## (001)-oriented La2Si2O7 surface (P21/c, no. 14), from the bulk band edges
ML-r2SCAN results
EA: 1.52 eV

## (100)-oriented ordered Zn0.75Hg0.25Br surface (P-43m, no. 215), from the bulk band edges
ML-r²SCAN+rVV10 results
EA: 3.74 eV

## (13-1)-oriented Y2Ge2O7 surface (C2, no. 5), from the bulk band edges
ML-r2SCAN results
EA: 2.83 eV

## Mn3Fe2O5 (Immm), (011) surface, from the bulk band edges
ML-r²SCAN+U results
EA: 2.65 eV

## kusachiite (Bi2CuO4), (102) slab, from the bulk band edges
ML-r2SCAN results
EA: 3.28 eV

## (110)-oriented MgSiAs2 surface (I-42d, no. 122), from the bulk band edges
ML-HSE06 results
EA: 3.69 eV

## (0001)-oriented Ca2H3F surface (P-3m1, no. 164), from the bulk band edges
ML-HSE06 results
EA: 1.98 eV

## SrZnTe2 (R3m), (11-23) surface, from the bulk band edges
ML-HSE06 results
EA: 3.44 eV

## (011)-oriented DyPH2NO7 surface (P-1, no. 2), from the bulk band edges
ML-HSE06 results
remark: 4f levels left out
EA: 4.10 eV

## (110)-oriented BaCd2Si2O7 surface (C2/c, no. 15), from the bulk band edges
ML-r2SCAN results
EA: 3.34 eV

## (001)-oriented Ba2SrSnTe4 surface (P2/m, no. 10), from the bulk band edges
ML-r²SCAN+rVV10 results
EA: 1.98 eV

## (110)-oriented Ca3CuPtO6 surface (C2/c, no. 15), from the bulk band edges
ML-HSE06 results
EA: 2.06 eV

## (11-3)-oriented Y2CrFeO6 surface (P21/c, no. 14), from the bulk band edges
ML-r²SCAN+U results
EA: 3.65 eV

## (001)-oriented orthorhombic La2TiO5 surface, from the bulk band edges
ML-r2SCAN results
EA: 1.28 eV

## (3-1-21)-oriented NiPtO3 surface (R-3, no. 148), from the bulk band edges
ML-HSE06 results
EA: 3.96 eV

## (001)-oriented C8H8Na2N8 surface (P21/c, no. 14), from the bulk band edges
ML-r²SCAN+rVV10 results
EA: 2.17 eV

## (011)-oriented K2CaV2O7 surface (P-1, no. 2), from the bulk band edges
ML-r2SCAN results
EA: 2.65 eV

## (101)-oriented ordered Cd0.5Zn0.5Se surface (Cm, no. 8), from the bulk band edges
ML-r²SCAN+rVV10 results
EA: 4.60 eV

## (001)-oriented HfGeO4 surface (P-1, no. 2), from the bulk band edges
ML-HSE06 results
EA: 3.10 eV

## (01-12)-oriented NaBrF6 surface (R-3, no. 148), from the bulk band edges
ML-r2SCAN results
EA: 4.39 eV

## CsAg3Se2 (C2/m), (131) surface, from the bulk band edges
ML-HSE06 results
EA: 3.68 eV

## (010)-oriented MnZn3O4 surface (Pmn21, no. 31), from the bulk band edges
ML-r2SCAN results
EA: 4.68 eV

## (010)-oriented Rb2PuI5 surface (Pnma, no. 62), from the bulk band edges
ML-r²SCAN+rVV10 results
EA: 3.89 eV

## (100)-oriented CaBe2ZnB4O10 surface (P4mm, no. 99), from the bulk band edges
ML-HSE06 results
EA: 1.03 eV

## (100)-oriented Rb2CaO2 surface (I-42d, no. 122), from the bulk band edges
ML-r²SCAN+U results
EA: -0.44 eV

## (001)-oriented Gd3Fe3Bi4O15 surface (P-1, no. 2), from the bulk band edges
ML-HSE06 results
EA: 2.40 eV

## (11-23)-oriented Cs2LiAl3F12 surface (R-3m, no. 166), from the bulk band edges
ML-r2SCAN results
EA: 0.64 eV

## (11-1)-oriented BiZnO3 surface (P21/c, no. 14), from the bulk band edges
ML-r2SCAN results
EA: 4.70 eV

## Ti3Sn2V(PO4)6 (R3), (02-21) surface, from the bulk band edges
ML-r²SCAN+U results
EA: 4.64 eV

## (010)-oriented RbY2CuSe4 surface (Cmcm, no. 63), from the bulk band edges
ML-HSE06 results
EA: 1.43 eV

## Cu2CdSiSe2Te2 (C2), (101) surface, from the bulk band edges
ML-r2SCAN results
EA: 4.31 eV

## (10-14)-oriented ordered BaTe0.5S0.5 surface (R-3m, no. 166), from the bulk band edges
ML-HSE06 results
EA: 2.29 eV